Estimates from a network trained on simulations for materials that may not exist (not first-principles results)

| Formula | Space group | Functional | Electron effective mass m* [m_e] |
|---|---|---|---|
| K3Na2SiAs3 | Cmce | ML-r2SCAN+rVV10 | 0.5 |
| Ba2 F2 Pb1 S3 | Pnma, no. 62 | ML-r2SCAN | 0.9 |